Predictions of a model fitted to DFT for possibly hypothetical materials:

With ML-DFT (r2SCAN), we obtain for ordered Ba$_{0.5}$Sr$_{1.5}$Sn [Pmc2$_1$] an ε(0) of 25.2. With ML-r²SCAN and r²SCAN+rVV10, we obtain for ordered MgGeSb$_{1.5}$P$_{0.5}$ [C2] an ε(0) of 13.7.